CaFI shows an ML-estimated elastic constant C11 of around 72 GPa.